crystal; symmetry; case; theory; remark; result
HfRh2; Fd-3m; (211) face; ML-r²SCAN; -; WF 4.25 eV
crystalline W3AlC4 gate electrode on a-SiO2; -; -; ML-r²SCAN; a learned potential made the glass; unrelaxed work of adhesion 0.81 J m⁻²
Be(0001)/hexagonal BN(0001); -; -; ML-r2SCAN+rVV10 with HSE06 band edges; this method failed a lab check; n-SBH 3.88 eV
Cs2OPbTe; P-1; point defect N_O; an ML model of the study of a defect (r2SCAN, against HSE06's band edges); further charges may be stable; defect formation energy at mid-gap under the most favorable growth conditions 2.98 eV
Zn16Se84 glass (at.%); -; -; ML-r2SCAN+rVV10; a learned potential made the glass; formation energy per atom -0.11 eV/atom
BaZrN2(001) with a CuAu(001) overlayer; -; -; ML-r2SCAN+rVV10; this method failed a lab check; ideal work of separation (W_sep) 1.46 J m⁻²
Hf6N8Ti; P-1; (120) face; ML-r²SCAN; -; WF 2.21 eV
YBeGa4Sb3P4Se7; P21/c; -; ML-r²SCAN; -; predicted bandgap energy 1.20 eV